Predictions of a model fitted to DFT for real and hypothetical materials (not simulated directly):

[ML-DFT (r2SCAN)] MgGeB₂O₆ (space group R-3, rhombohedral): heat capacity per unit mass at constant volume and 298 K = 0.686 J/g·K
[ML-DFT (r2SCAN)] Ag₆As₄S₉ (space group P1, triclinic): CB1–CB2 separation = 0.17 eV